Predictions of a model fitted to DFT for known or invented materials (not calculations).

We ran ML-HSE on Sr5LiCuO8 in I4/mmm and found that its predicted band gap is 1.7 eV.
We ran ML-r²SCAN on SrMn(SO4)2 in R-3 (remark: without LO-TO splitting) and found that its highest zone-center phonon frequency is 1168 cm-1.
We ran ML-HSE06 with spin–orbit coupling on AlAs0.9375P0.0625/Al0.5Ga0.5As on Ge(110) (remark: this method failed a lab check) and found that its electron barrier from the first layer into the second is 0.3 eV.
We ran ML-r²SCAN on Sr2NiIrO6 in I4/m and found that its mean electron effective mass is 3 m_e.